Properties predicted by machine learning for known or invented materials.

CaCrO₄ (Cmcm), nitrogen replacing oxygen, optimal growth conditions for forming the defect by ML-r²SCAN with HSE06 band edges (remark: further charges may be stable) → formation energy with the Fermi level at midgap 4.26 eV
Na2Ge3P3 (C2/m), C on P's site, in the growth that favours it most by ML-r²SCAN with HSE06 band edges (remark: further charges may be stable) → formation energy with the Fermi level at midgap 2.10 eV
NbS₄ (C2/c), chlorine replacing sulfur, optimal growth conditions for forming the defect by ML-r²SCAN+rVV10 with HSE06 band edges (remark: further charges may be stable) → formation energy with the Fermi level at midgap 0.59 eV
Fr₂RuF₆ (P-3m1), beryllium replacing ruthenium, optimal growth conditions for forming the defect by ML-r²SCAN with HSE06 band edges (remark: further charges may be stable) → formation energy with the Fermi level at midgap 1.73 eV